At the ML-r²SCAN level, the W(Hg) alloy at 850 K shows a free energy of solute segregation to grain boundaries of -1.73 eV.

At the ML-r²SCAN level, the Mo(Co) alloy at 600 K shows a free energy of solute segregation to grain boundaries of -1.05 eV.